Machine-learning estimates, not calculations

HfSiO4 (I41/amd), iron replacing a hafnium atom next to tantalum replacing a silicon atom; estimated HSE06 (remark: shallow levels aren't counted); +1/0 charge-state transition energy above the VBM: 1.15 eV
Si2N2O (Cmc21), Ge at a site normally held by Si in the first coordination shell of the K_i defect; ML-estimated HSE06 (remark: shallow levels aren't counted); +1/-1 ionization level above the VBM: 4.17 eV
θ-Al2O3 (C2/m), first-neighbour pair formed by a single Br atom replacing O and Ga on the Al sublattice; ML-predicted HSE06 (remark: shallow levels aren't counted); +1/-1 charge-state transition energy above the VBM: 5.92 eV
wurtzite AlN (P63mc), nearest-neighbor pair of O at a N site and Lu on the Al site; estimated HSE06 (remark: shallow levels aren't counted); transition level above valence band (+1/0): 4.89 eV
c-Si, interstitial silicon beside a chromium atom at an interstitial site; surrogate HSE06 (remark: shallow levels aren't counted); +1/0 level relative to the VBM: 0.42 eV
α-quartz SiO2, Mg at a site normally held by Si next to Ag at a site normally held by Si; ML-estimated HSE06 (remark: shallow levels aren't counted); transition level above valence band (-1/-2): 3.63 eV
monoclinic HfO2 (P21/c), Br on the O site paired with Nb substituting for Hf; ML-predicted HSE06 (remark: shallow levels aren't counted); transition level for +4/+2 relative to the VBM: 0.56 eV
rutile SnO2 (P42/mnm), interstitial Cu next to interstitial H; ML-estimated HSE06 (remark: shallow levels aren't counted); +2/0 level, VBM-referenced: 2.78 eV
bixbyite Y2O3, vacancy of Y next to interstitial Na; ML-HSE06 (remark: shallow levels aren't counted); (+1/-2) level measured from the valence band maximum: 1.44 eV
wurtzite GaN (P63mc), nearest-neighbor pair of an O_N substitution and Hf at a Ga site; surrogate HSE06 (remark: shallow levels aren't counted); transition level above valence band (+2/0): 3.06 eV
anatase TiO2 (I41/amd), single Y atom replacing Ti immediately neighbouring one Te atom in place of a host O atom; ML-estimated HSE06 (remark: shallow levels aren't counted); (+7/+5) level measured from the valence band maximum: 1.09 eV
wurtzite ZnO (P63mc), Ag on Zn's site next to interstitial Mn; estimated HSE06 (remark: shallow levels aren't counted); transition level above valence band (+2/+1): 1.08 eV